Estimated by a model fitted to DFT

Within ML-predicted HSE06, a complex of chlorine in place of one oxygen atom and iodine at an oxygen site in hexagonal La2O3 is found to have a binding energy (positive if they attract) (Cl_O(-1) + I_O(-1) → Cl_O–I_O(-2)) of 0.55 eV.

Interstitial F next to a Li_i interstitial in wurtzite ZnO was studied in ML-predicted HSE06, where its binding energy with the Fermi level at the valence band's top equals 0.1 eV.